Formula; Space group; Case; Method; Remark; Result
Si14H14InN2O5S2; C2/c; -; ML-r2SCAN+rVV10; -; highest zone-centre LO frequency 2756 cm^-1
Zr2Ni deposited on InP(110); -; -; ML-r2SCAN with HSE06 band edges; this method failed a lab check; E_F − E_v at the interface 1.06 eV
rhombohedral Al9LaLu2; No. 166; -; ML-r2SCAN; -; density of states at the Fermi level 0.424 per eV per atom
orthorhombic NbPd6Ta9Ti3; No. 44; -; ML-r2SCAN; -; constant-volume specific heat (Cv, 298 K) 0.180 J/(g K)
rhombohedral AlNi4Sc4Ti3; No. 160; -; ML-r2SCAN; -; spin polarisation of the current 5 %
triclinic AsF7Ge; No. 2; -; ML-r2SCAN+rVV10 and r2SCAN; -; total IR intensity 2609 km/mol
orthorhombic BeCs2H4; No. 62; -; ML-r2SCAN + spin-orbit coupling; -; spin-splitting coefficient α_VB 0.0000 eV Å
rhombohedral NaO2Tm; No. 166; -; ML-r2SCAN; -; v_l 5.20 km s⁻¹
monoclinic Ca2Cs3N3O10Ti; No. 4; -; ML-r2SCAN; -; estimated direct gap E_g^dir 3.14 eV
orthorhombic Al2Ca3Si3; No. 63; -; ML-r2SCAN; -; imaginary part of the interband dielectric function at 0.5 eV 31.1
monoclinic CCrF5O3Sr2; No. 14; -; ML-r2SCAN+U; -; estimated volumetric deformation potential of the energy gap -1.71 eV
tetragonal Cu3Ge2Y; No. 129; -; ML-r2SCAN; -; Young's modulus 133 GPa
monoclinic O6SrTaV; No. 14; (001) face; ML-r2SCAN; -; estimated surface band gap 3.18 eV
Mg30SrScO32; P4/mmm; -; ML-r2SCAN+U shifted to the HSE06 gap; -; photon energy at which the direct absorption coefficient reaches 10 μm⁻¹ 4.12 eV
triclinic Mg12Mo5O17; No. 2; -; ML-r2SCAN+U; -; volume 10.23 A^3/atom
La3Ni2Zn3; Cmcm; -; ML-r2SCAN; -; imaginary part of the interband dielectric function at 1 eV 42.4
orthorhombic LuTe3Zn4; No. 71; -; ML-r2SCAN; -; R at λ = 633 nm 34.7 %
tetragonal Ge3La2Rh4Si; No. 115; -; ML-r2SCAN; -; product of resistivity and electron mean free path along the most favourable axis 11.2 ×10⁻¹⁶ Ω m²
trigonal Hf3Mg2; No. 164; -; ML-r2SCAN; -; Im(ε) at 633 nm 24.3
orthorhombic BaCaS3Zn; No. 63; -; ML-r2SCAN + spin-orbit coupling; -; conduction band spin-splitting energy 0.0 meV
orthorhombic Ir2MgO6Re; No. 65; -; ML-r2SCAN; -; imaginary part of the interband dielectric function at 5 eV 4.21
cubic N2S; No. 225; -; ML-r2SCAN; -; estimated direct gap E_g^dir 3.81 eV
tetragonal Al8Cu5Fe3In3Ni10; No. 129; -; ML-r2SCAN; -; imaginary part of the interband dielectric function at 3 eV 11.5
orthorhombic GaLaPt; No. 62; -; ML-r2SCAN; -; phonon free energy F_ph(200 K) -17.1 meV atom⁻¹
triclinic F12P2Pd; No. 2; -; ML-r2SCAN+rVV10 shifted to the HSE06 gap; -; linear absorption coefficient (direct transitions, 589 nm) 0.0 per μm
monoclinic O22Sr4Ti5Zr4; No. 12; for T = 300 K; ML-r2SCAN; -; κ_lat (grain size 100 nm) 2.47 W/m·K
monoclinic F3O3TcZn; No. 4; -; ML-r2SCAN+rVV10; -; estimated slope of the minimum direct gap vs. ln(V/V_0) 1.26 eV
rhombohedral Rb2S6TeTi; No. 146; -; ML-r2SCAN shifted to the HSE06 gap; -; refractive index for 589 nm light polarised normal to the c axis 3.21
orthorhombic CaGa2Si; No. 63; -; ML-r2SCAN; -; absorption cross section per unit volume of a small sphere in water from 700 to 1350 nm 4.96 μm²/μm³
LaZr5Ru4; P4/mmm; -; ML-r2SCAN; -; imaginary part of the interband dielectric function at 2 eV 23.9
trigonal MgP2Rh5Y; No. 150; -; ML-r2SCAN; -; R at λ = 450 nm 51.0 %
tetragonal Au4La2Pb5Tl7Zr4; No. 123; -; ML-r2SCAN; -; E_coh (SOC) 3.36 eV per atom